ML-r2SCAN+rVV10 with HSE06 band edges gives Os (0001) on an AlN (11−20) (wurtzite type) substrate an n-type Schottky barrier of 3.16 eV.
ML-r2SCAN meta-GGA predicts that the (110) surface of FeRh6B3 (space group Cmc21) has an E<sub>vac</sub> − E<sub>F</sub> of 4.66 eV.